Estimated by a model fitted to DFT

Fd-3m Ge(110) on Fd-3m CoCr2O4(110) by ML-estimated r²SCAN+rVV10 => work per unit area to separate the interface into two free surfaces 1.59 J/m²
Nb3Au(111)/rhombohedral MoS2(0001) interface by ML-estimated r²SCAN+rVV10 (remark: this method failed a lab check: work of separation) => work per unit area to separate the interface into two free surfaces 1.48 J/m²
P-3m1 NiTe2(0001) on P3121 BaZnO2(10-10) by ML-estimated r²SCAN+rVV10 (remark: this method failed a lab check: work of separation) => work per unit area to separate the interface into two free surfaces 0.66 J/m²
NaCl(110)/CaHCl(001) interface by ML-estimated r²SCAN+rVV10 => work per unit area to separate the interface into two free surfaces 0.3 J/m²